# Predictions of a model fitted to DFT for materials that may not exist (not first-principles results)

[ML-r2SCAN meta-GGA] La6Rh2PtAu3 (space group P3m1): imaginary part of the interband dielectric function at 1 eV = 32.7
[ML-r2SCAN meta-GGA] monoclinic ScMg₃Ga₂ (space group #12), (311) facet: half the trace of the surface stress tensor (tensile positive) = 1.01 N/m
[ML-r2SCAN meta-GGA] cubic LiRa₄Sb₃O₁₂ (space group #229): mean vibrational frequency = 288 cm⁻¹
[ML-r2SCAN meta-GGA] tetragonal Zr₅Ni₂Pt (space group #140): reflectivity (633 nm) = 59.3 %
[ML-r2SCAN+rVV10] monoclinic LiTl₃U₂Se₆ (space group #12): min. plasma freq. = 0.27 eV
[ML-r2SCAN+rVV10 shifted to the HSE06 gap] CsAuCl2Br (space group I4/mmm): real refractive index (589 nm) = 1.39
[ML-r2SCAN+rVV10 shifted to the HSE06 gap] B20H20Cl2CoN4O10 (space group P-1): real refractive index (589 nm) = 1.66
[ML-r2SCAN meta-GGA] tetragonal RaGd₂PtO₅ (space group #127): log-log slope of magnetic moment versus volume = 0.00
[ML-r2SCAN+rVV10 shifted to the HSE06 gap] Cu2Mn4WTe8 (space group P-42m): Δn (long-wavelength limit) = 0.063
[ML-r2SCAN+rVV10, against HSE06's band edges] orthorhombic Gd₁₆Ge₆Te₆Se₂₄O₃ (space group #21), Liᵢ: deepest defect level measured from the nearest band edge = 0.182 eV
[ML-r2SCAN meta-GGA] Sc4CO3 (space group Pm-3m): K/μ = 1.34
[ML-r2SCAN+U] orthorhombic Ba₂In₂O₅ (barium indate) (space group #40): estimated min. direct gap = 1.49 eV
[ML-r2SCAN meta-GGA] monoclinic Ba₂MoWO₈ (space group #11): estimated volume deformation potential of the band gap aV = 0.42 eV
[ML-r2SCAN+rVV10 shifted to the HSE06 gap] orthorhombic FrLi₂BS₃ (space group #59): birefringence at 589 nm = 0.180
[ML-HSE06 hybrid DFT] orthorhombic BaLaAgTe₂S (space group #63), (011) facet, from the bulk band edges: electron affinity (EA) = 3.90 eV
[ML-r2SCAN meta-GGA] tetragonal Ba₂Pt₄RhP₃ (space group #115): imaginary part of the interband dielectric function at 1.5 eV = 18.0